Machine-learning estimates for materials that may not exist (not simulated directly)

[ML-r2SCAN meta-GGA] NaBTeO₅ [Pnnm]: electronic part of the relative permittivity at the r²SCAN level = 3.08
[ML-r2SCAN+rVV10 with HSE06 band edges] ML Bi₂Te₃ supported on 1T-TaS₂ (remark: this method failed a lab check): Schottky barrier to the conduction band = 0.06 eV
[ML-r2SCAN meta-GGA] Pt₂BaZn (101) surface [Pmmn]: work function φ = 3.07 eV
[ML-HSE06 on a learned potential's paths] K₃TaS₄ [I4̄3m], V_K migration, ion charge: 1, path: the easiest: barrier height for migration = 0.33 eV
[ML-r2SCAN meta-GGA] K₂Hf₂Se₅ [Cmc2₁]: effective hole mass = 0.78 m_0
[an ML model of the study of a defect (r2SCAN+rVV10, against HSE06's band edges)] ordered Hg₀.₂₅Zn₀.₇₅Se [Pmn2₁], Na at the Zn position (remark: further charges may be stable): E_f(defect) at EF = (EV + EC)/2 for the most favorable chemical potentials = 0.60 eV
[ML-r2SCAN meta-GGA] BaAlO(BO₃) [Pccn], neutral Ba vacancy, barium-rich environment: defect formation energy = 10.77 eV
[ML-r2SCAN+rVV10] Na₄BeSb₂ [R3̄m]: ΔEf = -0.44 eV per atom